Neural-network predictions:

ML-r2SCAN+rVV10 gives a-Sn0.54Al0.38Ge0.04S0.04 (remark: a learned potential made the glass) a Young's modulus of 63 GPa.

ML-r2SCAN+rVV10 predicts that amorphous As39Zn29Ga19P13 oxide (remark: a learned potential made the glass) has a Young's modulus of 64 GPa.

ML-r2SCAN+rVV10 predicts that a-Te0.3As0.25Se0.25S0.2 (remark: a learned potential made the glass) has a Young's modulus of 16.3 GPa.

ML-r2SCAN+rVV10 predicts that a-Si0.55Te0.45 (remark: a learned potential made the glass) has a Young's modulus of 33.2 GPa.

ML-r2SCAN meta-GGA gives a-N0.37Zr0.34Ni0.29 (remark: a learned potential made the glass; the modulus is about 15% above a fully relaxed glass's) a Young's modulus of 154 GPa.

ML-r2SCAN+rVV10 predicts that amorphous bismuth titanium oxynitride (Bi0.52Ti0.48O0.372N0.912) (remark: a learned potential made the glass) has a Young's modulus of 79 GPa.

ML-r2SCAN+rVV10 predicts that a-S0.48Ge0.28Se0.24 (remark: a learned potential made the glass) has a Young's modulus of 13.3 GPa.

ML-r2SCAN+rVV10 gives a-Zr0.9O0.07Ni0.03 (2.470 g/cc) (remark: a learned potential made the glass) a Young's modulus of 85 GPa.